Surrogate-model predictions

With estimated hybrid DFT (HSE06), we obtain for B_Sn-Ti_Sn in rutile O2Sn (remark: shallow levels aren't counted) a (0/1+) donor level above the valence band of 0.62 eV.
Calculations on F_O-P_Zr in monoclinic O2Zr [P21/c] with ML-estimated hybrid DFT (HSE06) (remark: shallow levels aren't counted) yield a (2-/0) transition level above the valence band of 4.67 eV.
Calculations on F_O-Mo_Zr in O4SiZr [I41/amd] with ML-estimated hybrid DFT (HSE06) yield a binding energy of the complex ((F_O–Mo_Zr)³⁺ from F_O¹⁺ + Mo_Zr²⁺, positive if bound) of -0.68 eV.
Calculations on La_Y-Li_Y in cubic O3Y2 with ML-predicted hybrid DFT (HSE06) yield a binding energy of the complex ((La_Y–Li_Y)⁰ from La_Y⁰ + Li_Y⁰, positive if bound) of 0.54 eV.
With ML-estimated hybrid DFT (HSE06), we obtain for F on O's site next to La on Ti's site in rutile TiO2 [P42/mnm] (remark: shallow levels aren't counted) an acceptor ionization energy (1-/0) of 3.09 eV.
Calculations on C on Ga's site next to interstitial F in wurtzite GaN [P63mc] with estimated hybrid DFT (HSE06) yield a binding energy of the complex ((C_Ga–F_i)⁰ from C_Ga¹⁺ + F_i¹⁻, positive if bound) of 1.48 eV.
With estimated hybrid DFT (HSE06), we obtain for Cu_Ga-V_O in monoclinic Ga2O3 (remark: shallow levels aren't counted) a (2-/0) transition level above the valence band of 3.72 eV.
With ML-hybrid DFT (HSE06), we obtain for B_N-Na_B in h-BN [P63/mmc] (remark: shallow levels aren't counted) a (0/1+) donor level above the valence band of 1.8 eV.
Calculations on Cd on Hf's site next to Si on Hf's site in HfZrO4 [Pc] (an ordered alloy) with ML-hybrid DFT (HSE06) yield a binding energy of the complex (neutral pair from neutral constituents, positive if bound) of 1.05 eV.
Calculations on C_i-Li_i in diamond cubic Si [Fd-3m] with ML-predicted hybrid DFT (HSE06) (remark: shallow levels aren't counted) yield a (0/1+) donor level above the valence band of 0.52 eV.
With ML-hybrid DFT (HSE06), we obtain for Mg on Si's site next to interstitial F in 4H-SiC [P63mc] a binding energy of the complex ((Mg_Si–F_i)¹⁻ from Mg_Si²⁻ + F_i¹⁺, positive if bound) of 2.17 eV.
With ML-predicted hybrid DFT (HSE06), we obtain for Ti on Al's site next to interstitial C in wurtzite AlN [P63mc] a binding energy of the complex ((Ti_Al–C_i)⁵⁺ from Ti_Al¹⁺ + C_i⁴⁺, positive if bound) of -2.2 eV.
With ML-hybrid DFT (HSE06), we obtain for W hopping between interstitial positions in zircon-type HfO4Si [I41/amd] (singly positive) a migration barrier of 0.91 eV.
Calculations on S_O-Si_O in θ-Al2O3 [C2/m] with ML-estimated hybrid DFT (HSE06) yield a binding energy of the complex ((S_O–Si_O)¹⁻ from S_O⁰ + Si_O¹⁻, positive if bound) of 0.55 eV.
With estimated hybrid DFT (HSE06), we obtain for C_Hf-Ta_Hf in baddeleyite-type HfO2 a binding energy of the complex ((C_Hf–Ta_Hf)¹⁻ from C_Hf²⁻ + Ta_Hf¹⁺, positive if bound) of 0.87 eV.
With ML-hybrid DFT (HSE06), we obtain for C on Al's site next to C on Al's site in rhombohedral LaAlO3 [R-3c] a binding energy of the complex ((C_Al–C_Al)⁰ from C_Al¹⁻ + C_Al¹⁺, positive if bound) of 1.8 eV.
With ML-estimated hybrid DFT (HSE06), we obtain for Be_C-Cu_i in C [Fd-3m] a binding energy of the complex ((Be_C–Cu_i)¹⁻ from Be_C²⁻ + Cu_i¹⁺, positive if bound) of 3.87 eV.
With ML-estimated hybrid DFT (HSE06), we obtain for Al_Ca-Na_Ca in CaF2 [Fm-3m] a binding energy of the complex ((Al_Ca–Na_Ca)²⁻ from Al_Ca¹⁻ + Na_Ca¹⁻, positive if bound) of -0.23 eV.
Calculations on W_Ga-Ni_i in zinc-blende AsGa with ML-predicted hybrid DFT (HSE06) yield a binding energy of the complex (EF at the CBM, positive if bound) of 0.42 eV.
Calculations on Sc_Si-Li_i in alpha-quartz O2Si [P3221] with ML-hybrid DFT (HSE06) yield a binding energy of the complex ((Sc_Si–Li_i)¹⁺ from Sc_Si⁰ + Li_i¹⁺, positive if bound) of 0.57 eV.
Calculations on Sb on Zn's site next to Si on Zn's site in InGaZnO4 [P2/m] (an ordered alloy) with ML-estimated hybrid DFT (HSE06) yield a binding energy of the complex ((Sb_Zn–Si_Zn)²⁺ from Sb_Zn¹⁺ + Si_Zn²⁺ + e⁻, positive if bound) of -0.3 eV.
With ML-estimated hybrid DFT (HSE06), we obtain for F_O-La_Ge in rutile GeO2 [P42/mnm] a binding energy of the complex (neutral pair from neutral constituents, positive if bound) of 3.93 eV.
Calculations on Si hopping between interstitial positions in bixbyite In2O3 [Ia-3] (net charge 0) with estimated DFT (r2SCAN) yield a migration barrier of 1.63 eV.
With ML-estimated hybrid DFT (HSE06), we obtain for vacancy-assisted diffusion of substitutional Re on B sites in zinc-blende AsB [F-43m] (net charge 0) a migration barrier of 3.48 eV.
Calculations on Ga_Te-Nb_Cd in cubic CdTe with surrogate hybrid DFT (HSE06) yield a binding energy of the complex (neutral pair from neutral constituents, positive if bound) of 1.6 eV.
With ML-estimated hybrid DFT (HSE06), we obtain for Fe migration by the vacancy mechanism in MgO [Fm-3m] (rock-salt, on Mg's site, paired with a vacancy of Mg, charge -2) a migration barrier of 1.94 eV.
Calculations on Ag_W-C_S in tungstenite (S2W) [P63/mmc] with ML-hybrid DFT (HSE06) (remark: shallow levels aren't counted) yield a (1-/0) acceptor level below the conduction band of 1.02 eV.
With ML-estimated hybrid DFT (HSE06), we obtain for As_In-P_In in zinc-blende InP a binding energy of the complex (EF at the CBM, positive if bound) of 0.57 eV.
Calculations on C_W-O_Se in 2H-Se2W with estimated hybrid DFT (HSE06) yield a binding energy of the complex ((C_W–O_Se)⁰ from C_W⁰ + O_Se⁰, positive if bound) of 0.06 eV.
With ML-predicted DFT (r2SCAN), we obtain for Pt hopping between interstitial positions in orthorhombic N2OSi2 [Cmc21] (doubly positive) a migration barrier of 0.86 eV.
Calculations on Mo on Zn's site next to interstitial Zn in wurtzite ZnO [P63mc] with ML-estimated hybrid DFT (HSE06) (remark: shallow levels aren't counted) yield a (4+/5+) transition level above the valence band of 0.2 eV.